Output of a DFT surrogate (not calculations).

Hf6ON (R32, #155), (N_O + O_N) defect complex, charge: 0
functional: ML-r²SCAN
swap energy ΔE_swap for two nearby atoms: -0.07 eV

Hf4Nb5GaC6 (P-1, #2), (C_Ga + Ga_C) defect complex, charge: 0
functional: ML-r²SCAN
swap energy ΔE_swap for two nearby atoms: 4.62 eV

AuZr (P2_1/m, #11), (Zr_Au + Au_Zr) defect complex, charge: 0
functional: ML-r²SCAN
swap energy ΔE_swap for two nearby atoms: 1.98 eV

Cr3Al (Pm-3n), Al and Cr on each other's sites, charge: 0
functional: ML-r²SCAN
swap energy ΔE_swap for two nearby atoms: 0.69 eV